Calculated results with some random noise added

When C$_\text{Si}$–P$_\text{Si}$ in 3C-SiC in #216 is calculated with approximate HSE06, the association energy (energy cost of separating the pair) for neutral defects is 0.72 eV.